Machine-learning estimates, not calculations

LuPd (100) [Pm-3m]/GaN (11-20) [P6_3mc]
functional: ML-r2SCAN+rVV10
remark: this method failed a lab check: work of separation
ideal work of separation: 2.84 J/m2

Fm-3m YP(100) on Pm-3m BaZrO3(110)
functional: ML-r2SCAN+rVV10
remark: this method failed a lab check: work of separation
ideal work of separation: 1.09 J/m2

Tl (0001) [P6_3/mmc]/SiO2 (001) [P4_12_12]
functional: ML-r2SCAN+rVV10
remark: this method failed a lab check: work of separation
ideal work of separation: 0.77 J/m2

Tc (10-10) [P6_3/mmc]/Ti6Ge5 (011) [Ibam]
functional: ML-r2SCAN+rVV10
ideal work of separation: 4.28 J/m2

IrO2 (100) [P4_2/mnm]/Ba3P4 (100) [Fdd2]
functional: ML-r2SCAN+rVV10
remark: this method failed a lab check: work of separation
ideal work of separation: 2.9 J/m2

SrZrN2 (10-14) [R-3m]/Ag2SO4 (111) [Fddd]
functional: ML-r2SCAN+rVV10
ideal work of separation: 1.46 J/m2

Fm-3m Co2FeAl(110) on P63/mmc Mg(10-11)
functional: ML-r2SCAN+rVV10
ideal work of separation: 2.51 J/m2

TmIn3 (111) [Pm-3m]/TiSi2 (010) [Fddd]
functional: ML-r2SCAN+rVV10
ideal work of separation: 1.95 J/m2

VIr3 (111) [Pm-3m]/PdSb2 (111) [Pa-3]
functional: ML-r2SCAN+rVV10
ideal work of separation: 2.92 J/m2

Ni (111)/ZnTiO3 (10−14) interface
functional: ML-r2SCAN+rVV10
remark: this method failed a lab check: a work of adhesion's change between two substrates
ideal work of separation: 1.58 J/m2

Fd-3m Bi2Ir2O7(100) on Fm-3m Rb2PtCl6(100)
functional: ML-r2SCAN+rVV10
remark: this method failed a lab check: work of separation
ideal work of separation: 0.71 J/m2

TiS3 (10-1) [P2_1/m]/CaF2 (111) [Fm-3m]
functional: ML-r2SCAN+rVV10
ideal work of separation: 0.33 J/m2

LaS (100) [Fm-3m]/TiSb2 (110) [I4/mcm]
functional: ML-r2SCAN+rVV10
ideal work of separation: 1.47 J/m2

P63/m Ti3Se4(11-20) on Fm-3m Th(100)
functional: ML-r2SCAN+rVV10
ideal work of separation: 1.75 J/m2

TaN (10-11) [P-62m]/VTc (100) [Pm-3m]
functional: ML-r2SCAN+rVV10
ideal work of separation: 4.78 J/m2

Fe (110)/LaGaO3 (010) interface
functional: ML-r2SCAN+rVV10
remark: this method failed a lab check: a work of adhesion's change between two substrates
ideal work of separation: 2.29 J/m2

Ru (0001)/Ni2Si (210) interface
functional: ML-r2SCAN+rVV10
remark: this method has passed no lab check, and failed one on pairs that react
ideal work of separation: 4.52 J/m2

Pbcm PbO(100) on R-3 NaBiO3(0001)
functional: ML-r2SCAN+rVV10
ideal work of separation: 0.4 J/m2

Au (110) [Fm-3m]/SrZrO3 (110) [Pm-3m]
functional: ML-r2SCAN+rVV10
remark: this method failed a lab check: work of separation
ideal work of separation: 1.06 J/m2

Fm-3m PbS(110) on P63/mmc Al5C3N(0001)
functional: ML-r2SCAN+rVV10
ideal work of separation: 0.72 J/m2

Fm-3m Ag(111) on Fm-3m Ca(110)
functional: ML-r2SCAN+rVV10
ideal work of separation: 1.68 J/m2

TiN (001)/ZnAl2O4 (001) interface
functional: ML-r2SCAN+rVV10
remark: this method failed a lab check: a work of adhesion's change between two substrates
ideal work of separation: 2.35 J/m2

C2/m Sr2Ru3O10(100) on Pnma NiGe(011)
functional: ML-r2SCAN+rVV10
ideal work of separation: 1.82 J/m2

Cd (10-11) [P6_3/mmc]/Rb2P3 (111) [Fmmm]
functional: ML-r2SCAN+rVV10
remark: this method failed a lab check: work of separation
ideal work of separation: 0.53 J/m2

Pnma BaCeO3(001) on P-4m2 InGaSb2(100) [zincblende (110)]
functional: ML-r2SCAN+rVV10
ideal work of separation: 1.12 J/m2

Cu (111) [Fm-3m]/SiTe2 (01-11) [P-3m1]
functional: ML-r2SCAN+rVV10
ideal work of separation: 1.61 J/m2

YSi2 (10-11) [P6/mmm]/Ir4Si5 (001) [P2_1/m]
functional: ML-r2SCAN+rVV10
ideal work of separation: 2.44 J/m2

Pm-3m ScPd3(111) on Fd-3m MgCu2(111)
functional: ML-r2SCAN+rVV10
ideal work of separation: 3.44 J/m2

Pm-3m RbCaF3(100) on R3m Ga3PO7(11-20)
functional: ML-r2SCAN+rVV10
ideal work of separation: 1.53 J/m2

TiS2 (0001) [P-3m1]/Pb3O4 (110) [Pbam]
functional: ML-r2SCAN+rVV10
ideal work of separation: 0.33 J/m2

TiN (001)/B-terminated Mo2B (001) interface
functional: ML-r2SCAN+rVV10
remark: this method has passed no lab check, and failed one on pairs that react
ideal work of separation: 2.23 J/m2

Pd (111)/NiSi (210) interface
functional: ML-r2SCAN+rVV10
remark: this method has passed no lab check, and failed one on pairs that react
ideal work of separation: 3.92 J/m2